Task: estimate the ML-r2SCAN with HSE06 band edges result for a ZrIr2/AlN(000-1) Schottky junction (remark: this method failed a lab check).
Answer: n-type SBH 1.7 eV

Q: What does ML-r²SCAN give for Fe1 Zn3 [Pm-3m]?
A: The average linear thermal expansivity at T = 300 K is 17 10⁻⁶/K.

Task: estimate the ML-r2SCAN+rVV10 with HSE06 band edges result for a LaAlO3(11-20) (R-3c)/RbLaO2(10-14) (R-3m) stack.
Answer: hole barrier from LaAlO3 into RbLaO2 -1.0 eV

Task: estimate the ML-r²SCAN result for Nb at infinite dilution in Ru [P6_3/mmc].
Answer: enthalpy of dissolution of the solute from its elemental form -0.6 eV